Estimated by a model fitted to DFT

wurtzite AlN (P63mc), potassium atom occupying an aluminum site beside arsenic in place of one nitrogen atom; surrogate HSE06 (remark: shallow levels aren't counted); transition level above valence band (+2/+1) 1.2 eV
monoclinic HfO2 (P21/c), substitutional P on the Hf site adjacent to the Hf_O substitutional defect; estimated HSE06; defect-pair binding energy for Hf_O(-1) + P_Hf(-1) → Hf_O–P_Hf(-2) 3.65 eV